A fitted model's guesses for known or invented materials

Calculations on CuWAl in #71 with ML-r²SCAN yield a predicted band gap of 0.00 eV.

Calculations on amorphous Ge22Ga19Te59 with ML-HSE (remark: a learned potential made the glass) yield a predicted gap without tail states of 1.42 eV.

Calculations on the (100) surface plane of Sn$_2$Ag$_2$Se$_3$ in #14 with ML-r2SCAN+rVV10 yield an ionization energy of 4.88 eV.

With ML-GGA-PBEsol, we obtain for In4Ga3Zn17 in P321 a phonon-limited resistivity at 300 K of 16.6 μΩ cm.

Calculations on CoZnBaF$_6$ in #149 with ML-r2SCAN+U and HSE06 yield a static dielectric constant of 7.7.

With ML-r²SCAN, we obtain for Mo-doped Co at 600 K a free energy of segregation to grain boundaries of -0.28 eV.

Calculations on a film of titanium nitride (001) on barium sulfate (001) (baryte structure) with ML-r2SCAN+rVV10 (remark: this method failed a lab check) yield a work of separation of 0.53 J/m².

Calculations on zirconium ditelluride (0001) grown on hexagonal molybdenum ditelluride (0001) with ML-r2SCAN+rVV10 (remark: this method failed a lab check) yield a work of separation of 0.31 J/m².

With an ML model of a dielectric-dependent hybrid+SOC, we obtain for the lead titanate/Sr$_{0.5}$Ba$_{0.5}$TiO$_3$ heterojunction on NdGaO$_3$(001) (remark: this method failed a lab check) a hole barrier from the first layer into the second of 0.97 eV.

Calculations on MoZr$_{15}$O$_6$N$_{18}$ in #146 with ML-r²SCAN yield a bulk modulus of 204 GPa.

Calculations on Zn$_2$Gd$_2$SbAsO$_2$ in #99 with ML-r²SCAN yield a mean electron effective mass of 0.28 m_e.

With ML-r²SCAN, we obtain for the (102) surface of BaPr2MgO5 in I4/mcm (from the bulk band edges) (remark: 4f levels left out) an ionization energy of 4.50 eV.